Estimates for ideal, clean interfaces

With ML-estimated r²SCAN+rVV10, we obtain for Cmcm TaB(010) on Cc Ga2Se3(010) (remark: this method failed a lab check: work of separation) an ideal work of separation (W_sep) of 2.76 J m⁻².
With ML-estimated r²SCAN+rVV10, we obtain for hexagonal Sr(0001) on orthorhombic ZrSi(010) an ideal work of separation (W_sep) of 1.74 J m⁻².
With ML-estimated r²SCAN+rVV10, we obtain for tetragonal Zr₃Te(110) on cubic ScSe(100) an ideal work of separation (W_sep) of 1.98 J m⁻².
Calculations on orthorhombic CaTi₂O₄(001) on hexagonal YB₂(10-11) with ML-estimated r²SCAN+rVV10 yield an ideal work of separation (W_sep) of 1.67 J m⁻².
With ML-estimated r²SCAN+rVV10, we obtain for trigonal CdAs₂O₆(10-11) on cubic InSb(110) an ideal work of separation (W_sep) of 0.69 J m⁻².
With ML-estimated r²SCAN+rVV10, we obtain for cubic InP(111)A on rhombohedral Ge₄As₂Te₇(0001) an ideal work of separation (W_sep) of 0.35 J m⁻².
Calculations on body-centered cubic Mo(100) on orthorhombic BiInO₃(110) with ML-estimated r²SCAN+rVV10 (remark: this method failed a lab check: work of separation) yield an ideal work of separation (W_sep) of 2.31 J m⁻².
With ML-estimated r²SCAN+rVV10, we obtain for monoclinic As₂Te₃(001) on cubic SrF₂(111) an ideal work of separation (W_sep) of 0.24 J m⁻².
Calculations on body-centered cubic Li(110) on B3 BeTe(110) with ML-estimated r²SCAN+rVV10 (remark: this method failed a lab check: work of separation) yield an ideal work of separation (W_sep) of 0.88 J m⁻².
Calculations on Rh(001) on MoB2(10−14) (rhombohedral MoB2 structure) with ML-estimated r²SCAN+rVV10 (remark: this method has passed no lab check, and failed one on pairs that react) yield a separation work of 4.49 J m⁻².
With ML-estimated r²SCAN+rVV10, we obtain for CrB-type NiB(010) on hexagonal CrSb(0001) an ideal work of separation (W_sep) of 3.28 J m⁻².
Calculations on Au(111) on VC(110) (rock salt structure) with ML-estimated r²SCAN+rVV10 (remark: this method has passed no lab check, and failed one on pairs that react) yield a separation work of 2.66 J m⁻².